Estimates, from a fitted model

For each compound: ML-estimated volume per atom V₀ [Å³]; ML-estimated compression modulus [gigapascals]; ML-estimated thermal expansion coefficient [10⁻⁶/K]; ML-estimated enthalpy of formation from the elements [eV/atom]
Ca7B4S13: 21.8 45 12.0 -1.58
Sr3Sc2Ge3O12 [Ia-3d, no. 230]: 13.07 130 7.9 -3.02
ZrP2H18C6F4: 10.21 9 28.0 -0.61
Pt13Pb9: 19.78 130 11.0 -0.27
MgS4N6: 18.94 13 25.6 0.27
Tm2Ti6Si3: 17.87 110 9.9 -0.64
SrLi2: 33.1 12 35.7 -0.02
NiP2H8Cl4 [Pnma]: 13.99 16 26.8 -0.52
K0.96Na0.04AlGeO4: 15.21 53 11.6 -2.61
Pr2BaSnO6: 15.26 130 8.8 -3.14
LiB2P3S11: 22.6 15 17.9 -0.50
Ca3Rh7O15: 10.72 190 9.7 -1.57
K3CoAg4B2O8: 15.37 55 18.3 -1.47
AuB2Ir3: 12.38 270 7.0 -0.14
CeBr2O6F2: 15.35 31 26.3 -1.33
Cd(CoP)2 [P-3m1]: 14.04 120 11.9 -0.42